Machine-learning estimates, not calculations

crystal; theory; remark; W_sep [J m-2]
FePd(001) (P4/mmm)/AgAuF₄(110) (I4/mcm); estimated r2SCAN+rVV10; this method failed a lab check: work of separation; 3
ScS(100) (Fm3̄m)/Nb₅Te₄(110) (I4/m); estimated r2SCAN+rVV10; -; 0.7
MoN(101̄0) (P6₃mc)/KMgF₃(100) (Pm3̄m); estimated r2SCAN+rVV10; this method failed a lab check: work of separation; 0.9
P63/mmc Tb(0001) on Fm-3m HfB12(100); estimated r2SCAN+rVV10; -; 4.4
MgI₂(0001) (P3̄m1)/SbI₃(0001) (R3̄); estimated r2SCAN+rVV10; -; 0.2
Pd₇Se₂(001) (P2₁/c)/RbBr(100) (Fm3̄m); estimated r2SCAN+rVV10; this method failed a lab check: work of separation; 0.4
NdS₂(100) (P2₁/c)/Ba₂NF(101̄4) (R3̄m); estimated r2SCAN+rVV10; -; 1.1
Pm-3m TmAu(110) on Pm-3m YAg(110); estimated r2SCAN+rVV10; -; 2.3
Ni(111)/SrVO₃(110) interface; estimated r2SCAN+rVV10; this method has passed no lab check, and failed one on pairs that react; 1.5
LaCu₂(0001) (P6/mmm)/Ba₂MgWO₆(111) (Fm3̄m); estimated r2SCAN+rVV10; this method failed a lab check: work of separation; 1.6
LaSe(100) (Fm3̄m)/CaMg₂As₂(101̄1) (P3̄m1); estimated r2SCAN+rVV10; this method failed a lab check: work of separation; 0.9
P-3m1 Zr5Te6(10-11) on P-6m2 MoP(0001); estimated r2SCAN+rVV10; -; 2.4
Mo₂B(211) (I4/mcm)/AlInN₂(100) (Pmc2₁) [wurtzite (11-20)]; estimated r2SCAN+rVV10; this method failed a lab check: work of separation; 2.8
Hf(0001)/B-terminated HfB₂(0001) interface; estimated r2SCAN+rVV10; this method has passed no lab check, and failed one on pairs that react; 7.7
Lu(101̄0) (P6₃/mmc)/Sr₂NI(0001) (R3̄m); estimated r2SCAN+rVV10; this method failed a lab check: work of separation; 0.6
SmSF(001) (P4/nmm)/As₂O₅(100) (P2₁2₁2₁); estimated r2SCAN+rVV10; -; 1
GeO₂(101) (P4₂/mnm)/Mg₂Si(111) (Fm3̄m); estimated r2SCAN+rVV10; -; 1.7
Fe₃Si(111) (Fm3̄m)/Al₄C₃(0001) (R3̄m); estimated r2SCAN+rVV10; this method failed a lab check: work of separation; 2.5
Pm-3m TbMg(110) on I41/amd TiO2(101); estimated r2SCAN+rVV10; this method failed a lab check: work of separation; 2.4
Zr₂Si(211) (I4/mcm)/PdCu₃(110) (Pm3̄m); estimated r2SCAN+rVV10; -; 3.6
Mo₂C(101) (Pbcn)/ThO₂(111) (Fm3̄m); estimated r2SCAN+rVV10; this method failed a lab check: work of separation; 1.8
Nb₄N₅(100) (I4/m)/LaPd₃(100) (Pm3̄m); estimated r2SCAN+rVV10; -; 2.3
ZnF₂(110) (P4₂/mnm)/MgCl₂(0001) (P3̄m1); estimated r2SCAN+rVV10; -; 0.2
Zr₂Si(001) (I4/mcm)/Pa(110) (I4/mmm); estimated r2SCAN+rVV10; -; 3.3
Pnma Sb2S3(101) on F-43m GaP(110); estimated r2SCAN+rVV10; -; 0.8
As₂Te₃(100) (C2/m)/NdOCl(001) (P4/nmm); estimated r2SCAN+rVV10; -; 0.2
P4/nmm PrOCl(001) on Fm-3m CsH(100); estimated r2SCAN+rVV10; -; 0.2
Ag(110) (Fm3̄m)/ZrRu(100) (Pm3̄m); estimated r2SCAN+rVV10; -; 2.8
C2/m BaBiO3(111) on Fm-3m PbSe(110); estimated r2SCAN+rVV10; -; 0.8
NbB(010) (Cmcm)/NbN(101̄0) (P6̄m2); estimated r2SCAN+rVV10; -; 3.9
MgGeO₃(111̄) (C2/c)/As₂Te₃(100) (C2/m); estimated r2SCAN+rVV10; -; 0.3
Al₃Sc(111)/PdSi(011) interface; estimated r2SCAN+rVV10; this method has passed no lab check, and failed one on pairs that react; 2.6